Estimates, from a fitted model

Columns: ML-estimated lattice thermal conductivity [W/(m K)]; ML-estimated polycrystalline shear modulus [gigapascals]; ML-estimated θ_D [kelvins]
MgSi8AgRe4 = 5.4 101 450
Ga2MgAs2 = 3.6 37.6 300
BiIrZr (space group F-43m) = 7.7 64 250
TbTeI = 1.5 12.8 150
CeC = 12 40.4 290
Pb2La3S2 = 1.8 27.3 200
Sn0.2P0.8Rh3 = 3.1 83 330
CeC2Ir3 = 10 85 300
Ba3GaSb3 = 0.8 18.3 180
Cu2CdS2 = 1.3 26.9 250
RhGe0.4Sb2Te0.6 = 3.5 52 260
Ce2Pd1.98Mg1.02 = 2.7 22.6 190
CrTbP3 = 6.0 68 420
SnNbPr = 4.0 35.2 220
TiTeS = 3.7 21.3 230
CuCo4Ca3Ge5 = 4.3 55 370